Please note that all values here are machine-learned estimates of the indicated method's results, not actual calculations or measurements. Some random noise has been added.

Here the relaxed work of separation (cost per unit area of detaching the film, with the impurity on the more favourable face) for an overlayer of RuAl(110) on MnP-type NiGe(011) with B at an areal density of 8.4 nm^-2 at the buried interface (remark: this method has passed no lab check, and failed one on pairs that react) is given by surrogate r2SCAN+rVV10 as 3.0 J/m2.
Property: relaxed separation work (lower of the values for leaving the impurity on the film or on the substrate); system: the Mo(110)-on-rock salt-type ZrN(110) interface carrying 6.8e14 O atoms per square centimetre (remark: not checked against measurements); surrogate r2SCAN value: 1.10 J/m2.
The surrogate r2SCAN+rVV10 value of the interfacial work of separation (both surfaces relaxed, impurity retained by the one that binds it more strongly) for the La(001)-on-Hf-ended orthorhombic perovskite-type SrHfO3(101) interface carrying 5.3e14 atoms/cm² of C (remark: this method failed a lab check: a work of adhesion's change between two substrates) is 1.7 J/m².
Turning to Au(111) in contact with MnP-type NiGe(011) across an interface containing B at an areal density of 4.7 nm^-2 (remark: this method has passed no lab check, and failed one on pairs that react), the surrogate r2SCAN+rVV10 work of separation after relaxation amounts to about 1.94 J/m2.
In the case of Mo(110) on ZrO2(210) (polar orthorhombic hafnia structure) with F at a coverage of 2/3 ML between them (remark: this method failed a lab check: a work of adhesion's change between two substrates), the relaxed work of separation (impurity left on the energetically preferred surface) from surrogate r2SCAN+rVV10 is about 1.56 J/m².
For a system consisting of a film of Zn(0001) on V-ended V3Si(111) (A15 structure) with P impurities at 1.1e15 cm⁻² at the interface (remark: not checked against measurements), the surrogate r2SCAN work of separation is about 0.5 J/m2.
We report the surrogate r2SCAN separation energy per unit area (after relaxation, impurity kept on the side that minimizes the energy) for orthorhombic perovskite-type LaScO3(010) covered first with 13.0 atoms of O per square nanometre and then with Bi(0001) (remark: not checked against measurements) as about 1.2 J/m2.
In the case of the interface between Pt(001) and Pd-ended PdCoO2(0001) (delafossite structure) containing a sheet density of 1.1e15 B atoms per cm² (remark: not checked against measurements), the work of adhesion (energy per area to part the interface into relaxed surfaces, leaving the impurity where the energy is lower) from surrogate r2SCAN is 4.0 J/m².
Turning to a film of Ir(111) on OsB2(210) (ruthenium diboride structure) with F impurities at 8.8e14 cm⁻² at the interface (remark: not checked against measurements), the surrogate r2SCAN relaxed separation energy per unit area amounts to 0.7 J/m².
[surrogate r2SCAN+rVV10] The work of adhesion (energy per area to part the interface into relaxed surfaces, leaving the impurity where the energy is lower) for an overlayer of Rh(111) on fluorite-type ThO2(111) with 5.5e14 atoms/cm² of H at the buried interface (remark: this method failed a lab check: a work of adhesion's change between two substrates) is 1.1 J/m².
The surrogate r2SCAN+rVV10 number for the interfacial work of separation of the TiN(001)-on-WC-ended ζ-Fe2N-type W2C(110) interface carrying 11.3 atoms of Cr per square nanometre (remark: this method has passed no lab check, and failed one on pairs that react) is 3.20 J/m².
Using surrogate r2SCAN+rVV10, we find that the interfacial work of separation for a film of Sb(0001) on Co2Si-type Ni2Si(100) with 9.3 H atoms per square nanometre at the interface (remark: this method has passed no lab check, and failed one on pairs that react) is 0.8 J/m².
The table lists the surrogate r2SCAN+rVV10 interfacial work of separation for the interface between La(111) and CaF2(110) (fluorite structure) containing Zr at a dose of 8.8e14 cm^-2 (remark: this method failed a lab check: a work of adhesion's change between two substrates) as 1.03 J/m2.
